GeS$_{2}$ (P4$_{2}$/nmc, #137), Al substitutional on Ge (AlGe) by ML-r2SCAN+rVV10 with HSE06 band edges (remark: further charges may be stable) => (0/−) acceptor level above the valence band 0.71 eV
Li$_{3}$NaGeO$_{4}$ (I4/m, #87), Gd substitutional on Na (GdNa) by ML-r2SCAN with HSE06 band edges (remark: further charges may be stable; 4f levels left out) => (0/−) acceptor level above the valence band 5.45 eV
Mg$_{3}$O$_{2}$Se (Cmcm, #63), N substitutional on O (NO) by ML-r2SCAN+rVV10 with HSE06 band edges (remark: further charges may be stable) => (0/−) acceptor level above the valence band 0.91 eV
RhAgSe$_{2}$ (R$\bar{3}$m, #166), antisite Rh on the Ag sublattice (RhAg) by ML-r2SCAN with HSE06 band edges (remark: further charges may be stable) => (0/−) acceptor level above the valence band 0.78 eV